Estimates for ideal, clean interfaces

| Crystal | Method | Remark | Work of separation [J/m²] |
|---|---|---|---|
| P-3m1 CaI2(0001) on F-43m CuBr(110) | ML-estimated r2SCAN+rVV10 | - | 0.2 |
| LaZn5 (0001) (P6/mmm)/B6As (0001) (R-3m) | ML-estimated r2SCAN+rVV10 | this method failed a lab check: work of separation | 2.8 |
| V3Si (110) (Pm-3n)/SrPd2 (111) (Fd-3m) | ML-estimated r2SCAN+rVV10 | - | 2.8 |
| CuAu (101) deposited on diamond-structured C (111) | ML-estimated r2SCAN+rVV10 | this method failed its lab check | 1.2 |
| Pm-3m Cu3Au(111) on F-43m AlP(111)B | ML-estimated r2SCAN+rVV10 | this method failed a lab check: work of separation | 1.7 |
| Ti3InN (111) (Pm-3m)/Pt (111) (Fm-3m) | ML-estimated r2SCAN+rVV10 | - | 5.4 |
| Pm-3m HfRu(110) on P6/mmm YGa2(0001) | ML-estimated r2SCAN+rVV10 | - | 3.1 |
| Pd7Se2 (100) (P2_1/c)/TiO2 (101) (P4_2/mnm) | ML-estimated r2SCAN+rVV10 | this method failed a lab check: work of separation | 1 |
| AlF3 (0001) (R-3c)/Se (10-10) (P3_121) | ML-estimated r2SCAN+rVV10 | - | 0.2 |
| HoMg (100) (Pm-3m)/Rb2PtC2 (10-10) (P-3m1) | ML-estimated r2SCAN+rVV10 | this method failed a lab check: work of separation | 0.7 |
| Pd7Se4 (010) (P2_12_12)/SiO2 (10-10) (P3_221) | ML-estimated r2SCAN+rVV10 | this method failed a lab check: work of separation | 1.6 |
| Pnnm Pd2B(101) on P63/mmc Al5C3N(0001) | ML-estimated r2SCAN+rVV10 | this method failed a lab check: work of separation | 1.6 |
| BP (110) (F-43m)/AgInO2 (11-20) (R-3m) | ML-estimated r2SCAN+rVV10 | - | 1.7 |
| Pnma Ru2Si(100) on Pm-3m CoAl(100) | ML-estimated r2SCAN+rVV10 | - | 5.2 |
| Cu3Al (001) (Pmmn)/Ti2GaC (0001) (P6_3/mmc) | ML-estimated r2SCAN+rVV10 | - | 4.1 |
| NiB (010) (Cmcm)/NaH (100) (Fm-3m) | ML-estimated r2SCAN+rVV10 | this method failed a lab check: work of separation | 0.9 |
| ScTe (10-11) (P6_3/mmc)/VTc (100) (Pm-3m) | ML-estimated r2SCAN+rVV10 | - | 3.7 |
| Fm-3m Ca(111) on P-3m1 Nd2O2Se(0001) | ML-estimated r2SCAN+rVV10 | this method failed a lab check: work of separation | 1.5 |
| P63/mmc ScTe(10-13) on Fm-3m Pd(110) | ML-estimated r2SCAN+rVV10 | - | 3.9 |
| Nb4N5 (100) (I4/m)/AuSn4 (010) (Ccce) | ML-estimated r2SCAN+rVV10 | - | 1.3 |
| P (010) (Cmce)/SnO2 (110) (P4_2/mnm) | ML-estimated r2SCAN+rVV10 | - | 0.4 |
| CaZrO3 (100) (Pnma)/Sr2Sn (001) (Pnma) | ML-estimated r2SCAN+rVV10 | - | 1.1 |
| P-6m2 MoP(0001) on Fm-3m Na2Se(110) | ML-estimated r2SCAN+rVV10 | this method failed a lab check: work of separation | 1.3 |
| LaNi2 (111) (Fd-3m)/Ca2PI (0001) (R-3m) | ML-estimated r2SCAN+rVV10 | this method failed a lab check: work of separation | 0.5 |
| Fe4N (111) (Pm-3m)/MgPd (111) (Pm-3m) | ML-estimated r2SCAN+rVV10 | - | 3 |
| CoAl (111) (Pm-3m)/Bi (0001) (R-3m) | ML-estimated r2SCAN+rVV10 | - | 2.3 |
| CuAl2 (110) (I4/mcm)/Be (10-10) (P6_3/mmc) | ML-estimated r2SCAN+rVV10 | - | 2.5 |
| Pb (111) (Fm-3m)/Na (110) (Im-3m) | ML-estimated r2SCAN+rVV10 | - | 0.8 |
| CaTe (100) (Fm-3m)/Ba2PdF6 (100) (Cmce) | ML-estimated r2SCAN+rVV10 | - | 1.2 |
| Ru (0001) (P6_3/mmc)/Pt3Si (110) (C2/m) | ML-estimated r2SCAN+rVV10 | - | 4.6 |
| GdVO4 (110) (I4_1/amd)/Tl2O (0001) (R-3m) | ML-estimated r2SCAN+rVV10 | - | 0.3 |
| Mo2GaC (0001) (P6_3/mmc)/TiAl3 (112) (I4/mmm) | ML-estimated r2SCAN+rVV10 | - | 4.5 |